Machine-learning estimates, not calculations

Crystal, Symmetry, Case, Theory, Migration barrier [eV]
bulk 2H-WS2, -, "interstitial Sn (Sn_i) diffusion, +2 charge state", ML-predicted r²SCAN, 1.48
zinc-blende AlAs, -, "interstitial S (S_i) diffusion, +2 charge state", estimated HSE, 1.35
zinc-blende ZnTe, -, "F–vacancy pair moving on the Te sublattice, +3 charge state", surrogate r²SCAN, 1.45
TiO2, P42/mnm, "Ba migration by the interstitial mechanism, rutile, charge +2", ML-estimated r²SCAN, 1.59